compound & theory & high-frequency dielectric constant \\
\hline
strontium bromapatite (Sr5(PO4)3Br) & ML-HSE06 & 2.8 \\